# Machine-learning estimates for known or invented materials (not first-principles results)

When the cubic SrTl(111)/orthorhombic Y₃TaO₇(110) interface is calculated with ML-r2SCAN+rVV10 (remark: this method failed a lab check), the W_sep is 1.15 J m-2.
We ran ML-r²SCAN on a film of Mo₃Si on AlSb(110) and found that its energy per unit interface area is 1.51 J m-2.
We ran ML-r2SCAN+rVV10 on Ir(111) on Zr-ended ZrB2(0001) (aluminium diboride structure) (remark: this method failed a lab check) and found that its W_sep is 6.09 J m-2.
When amorphous Ti88N12 oxide is calculated with ML-r²SCAN (remark: a learned potential made the glass), the dielectric constant κ (static) is 30.7.
When Mg3RuZn8 (P3121) is calculated with ML-r²SCAN, the modulus of rigidity is 48.4 GPa.
When La₄SnSe₂S (#74) is calculated with ML-r2SCAN+rVV10, the Drude plasma energy ħΩ_p is 3.05 eV.
We ran ML-r2SCAN+rVV10 on TlHgIrCl6 (P312) and found that its E_f is -0.84 eV per atom.
When In0.375Ga0.625N/Al0.125Ga0.875N on Al0.0625Ga0.9375N(0001) is calculated with ML-HSE06 + SOC (remark: this method failed a lab check), the conduction band offset E_c(Al₀.₁₂₅Ga₀.₈₇₅N) − E_c(In₀.₃₇₅Ga₀.₆₂₅N) is 1.10 eV.
We ran ML-r2SCAN with HSE06 band edges on Wᵢ in Ba₃Ca₂Si₂N₆ (#15) (in the growth that favours it most) (remark: further charges may be stable) and found that its defect formation enthalpy with the Fermi energy at midgap is 4.84 eV.
We ran ML-r²SCAN on BaSrRuH₆ (#216) and found that its static dielectric constant is 11.0.
When ScW7Mo24 (Fm-3m) is calculated with ML-r²SCAN, the bulk elastic modulus is 274 GPa.
When CaAuGaCo (#12) is calculated with ML-r²SCAN, the E_f is -0.39 eV per atom.
When a (100) slab of BaAlON (#64) (from the bulk band edges) is calculated with ML-HSE06, the E_vac − E_VBM is 2.69 eV.
We ran ML-r²SCAN on a (211) slab of RbMgCl₃ (#221) and found that its E_vac − E_VBM is 7.59 eV.
When InSbP₂S₆ (#160) is calculated with ML-r2SCAN+rVV10 and PBEsol+U, the static dielectric constant is 22.2.
We ran ML-r²SCAN on Er₈Ag₃Ge₂Se₃ (#139) and found that its modulus of rigidity is 41.1 GPa.
When an AgNbO₃/KTaO₃ heterostructure (substrate: K₀.₅Ag₀.₅TaO₃(001)) is calculated with an ML model of a dielectric-dependent hybrid + SOC (remark: this method failed a lab check), the conduction band offset E_c(KTaO₃) − E_c(AgNbO₃) is 0.65 eV.
We ran ML-r²SCAN on Tm₂BeGe₂B₇ (#38) and found that its electron-phonon resistivity at 300 K is 14.4 μΩ cm.
When Ba₇BrClF₁₂ (#2) is calculated with ML-r²SCAN, the static dielectric constant is 8.8.
When monolayer PdSe2 on Cr(100) is calculated with ML-r2SCAN+rVV10 with HSE06 band edges (remark: this method failed a lab check), the n-SBH is 1.31 eV.
When PbZr0.5Ti0.5O3/LaScO3 on SrSnO3(001) is calculated with an ML model of a dielectric-dependent hybrid + SOC (remark: this method failed a lab check), the valence band offset E_v(PbZr₀.₅Ti₀.₅O₃) − E_v(LaScO₃) is 0.96 eV.
We ran ML-r²SCAN on Sr6InAl(BO3)6 (R-3) and found that its κ_L (avg., isotopically pure, 300 K, r2SCAN-BTE) is 2.83 W m-1 K-1.
We ran ML-r²SCAN on a (100) slab of Y₈Sc₁₈NiN₂₇ (#12) and found that its surface formation energy is 1.22 J m-2.
We ran ML-DD-r2SCANH with spin-orbit coupling on C14H14N4O3 (Imm2) and found that its estimated energy band gap is 4.69 eV.